Formula, Symmetry, System, Functional, Remark, Result
"a-Sb-Ge-Se (34 at.% Ge and 27 at.% Se, balance Sb)", -, -, ML-r2SCAN+rVV10, a learned potential made the glass, Young's modulus 35.1 GPa
Pa-3 MgTe₂ (100)/P4₁2₁2 SiO₂ (100) heterojunction, -, -, ML-r2SCAN+rVV10 with HSE06 band edges, -, valence-band offset (film minus the substrate) 3.81 eV
I4/mmm Rb2CaH4(001) on F-43m CdTe(110), -, -, ML-r2SCAN+rVV10, this method failed a lab check, work of separation (WoS) 0.27 J/m^2
Rh₃Mo/a-Al₂O₃ gate stack, -, -, ML-DFT (r2SCAN), a learned potential made the glass; this method failed a lab check, metal gate effective work function 4.63 eV
Cd₇MgHo₂RaTe₁₂, "P2₁, monoclinic", -, ML-r2SCAN+rVV10, -, incompressibility 36.9 GPa
Zr2Sc2Ga6Pd3, P1, (010) surface, an ML model of the study of adsorption in HSE06+D4 (starting from r2SCAN's structures), -, ΔE_F* (HSE06+D4) -2.13 eV
SnCo₂LaBa₂, "P-1, triclinic", -, ML-DFT (r2SCAN), -, ħω_p 1.38 eV
bilayer of I₂SO₆, -, -, ML-r2SCAN+rVV10, this method failed a lab check, reversible work of separation per unit interface area 0.294 J/m^2
Fm-3m YSe (100)/P6₃mc GaN (10-10), -, -, ML-r2SCAN+rVV10 with HSE06 band edges, this method failed a lab check, n-SBH 0.89 eV
"crystalline Ta₃Tl/a-HfO₂ gate stack, with 2 O/nm² at the interface", -, -, ML-DFT (r2SCAN), a learned potential made the glass, ideal work of separation with unrelaxed surfaces 3.02 J/m^2
PrSrLiTeO₆, "Cm, monoclinic", -, ML-hybrid DFT (HSE06), 4f levels left out, estimated VBM–CBM gap 5.25 eV
WB₂/AlSb (001), -, -, ML-r2SCAN with HSE06 band edges, this method failed a lab check, n-SBH 0.86 eV
P6/mmm SrAg5(0001) on Fm-3m Pt(111), -, -, ML-r2SCAN+rVV10, this method failed a lab check, work of separation (WoS) 3.14 J/m^2
bilayer of LaTeBr, -, -, ML-r2SCAN+rVV10, this method failed a lab check, reversible work of separation per unit interface area 0.248 J/m^2
Cr₂FeTe₄, "C2/m, monoclinic", "neutral Te vacancy, Te-rich", ML-DFT (r2SCAN), -, defect formation energy 2.15 eV
F impurity in HCP Co at T = 650 K, -, -, ML-DFT (r2SCAN), -, Gibbs energy of GB segregation -1.13 eV